an ML model of a learned potential gives amorphous Mg77Si23 oxynitride with 22% N a mass per unit volume of 2.87 g/cc.
ML-r2SCANh gives Mo₃CaO₁₀ (P2₁/c, #14) an ε(0) of 17.4.
ML-r2SCAN meta-GGA predicts that the (10-13) facet of Zr₂SbP (P6₃/mmc, #194) has a work function of 3.90 eV.
ML-r2SCAN+rVV10 gives the Hf₂SbTe₂ bilayer (remark: this method failed a lab check) a separation work of 0.363 J/m^2.
ML-r2SCAN meta-GGA gives the (111) facet of ZrS₄Mo₄ (Fmmm, #69) a surface formation energy of 0.73 J/m^2.
ML-r2SCAN with HSE06 band edges predicts that SrVO₃/c-BN (001) (remark: this method failed a lab check) has a Schottky barrier height for electrons of 4.17 eV.
ML-r2SCAN meta-GGA predicts that the (011) surface of Mo11RhP24 (P1) has a surface formation energy of 1.39 J/m^2.
ML-r2SCAN+U gives Nb₂SeO₆ (P4₂/mnm, #136) an electron effective mass of 1.15 m₀.
ML-r2SCANh predicts that ZrMgGd₂O₆ (P2₁/c, #14) has an ε(0) of 23.7.
ML-r2SCAN meta-GGA predicts that NaH₂AsO₄ (R32, #155) (remark: without LO-TO splitting) has an ω_max(Γ) of 2846 cm⁻¹.
ML-r2SCAN meta-GGA predicts that the (010) surface of Sm(CN2)F (Cmcm) (remark: 4f levels left out) has a valence band maximum below the vacuum level of 6.42 eV.
ML-r2SCAN+rVV10 with HSE06 band edges predicts that a Co (0001)/CaO (001) stack has a Schottky barrier height for electrons of 2.63 eV.
ML-r2SCAN+rVV10 predicts that Zn₂EuBaS₄ (P3₁21, #152) has a predicted E_gap of 0.33 eV.
ML-r2SCAN+rVV10 gives Na₂BAsSe₄ (C2, #5) a bulk modulus of 22.4 GPa.
ML-r2SCAN meta-GGA gives Cd₂SO₆ (P4₂/mnm, #136) a formation energy from the elements of -1.00 eV/atom.
ML-r2SCAN with HSE06 band edges gives Ca on Al's site in Al2O3 (Pbcn) (remark: further charges may be stable) an acceptor ionization energy (0/-1) of 1.73 eV.
ML-r2SCAN meta-GGA gives a neutral O vacancy defect in Ta₂Sc₂CaBa₃O₁₂ (Pmn2₁, #31) (oxygen-rich environment) an energy of formation of 6.76 eV.
ML-r2SCAN+rVV10 gives a pair of Ga_S and S_Ga antisite defects in Ga₂S₅ (C2/m, #12) (charge: 0) a ΔE for site exchange of a nearby atom pair of 2.61 eV.
ML-r2SCAN meta-GGA predicts that the (20-1) surface of LaPtSnSi (P21/m) has a work function of 3.41 eV.
ML-r2SCAN meta-GGA gives the a-SiO₂/a-HfO₂ heterostructure with a ternary oxide interlayer of 50 cation% C and 50 cation% Nb at a cation sheet density of 3.6×10¹⁴ cm⁻² (remark: a learned potential made the glass; this method failed a lab check; the HfO2 is largely crystalline) a Vt shift of -0.351 V.
ML-r2SCAN with HSE06's shift predicts that melt-quenched amorphous Al₀.₅₆Ta₀.₄₄O₁.₉₄ (remark: a learned potential made the glass; this method failed a lab check) has a predicted optical gap E_opt from Tauc extrapolation of 4.92 eV.
ML-r2SCAN+rVV10 predicts that Bi(0001) on Nb2C(01−12) (anti-CdI2 structure) (remark: this method failed a lab check) has a work of interfacial separation per unit area of 2.05 J/m^2.
ML-r2SCAN+rVV10 gives amorphous Zn51W26Si19Ge4 oxide (remark: a learned potential made the glass) a formation energy per atom of -2.13 eV/atom.
ML-r2SCAN+rVV10 with HSE06 band edges predicts that the V₂O₅ (001) (P2₁/m)/WSe₂ (0001) (P6₃/mmc) heterojunction has a valence band offset Ev(V₂O₅) − Ev(WSe₂) of -2.45 eV.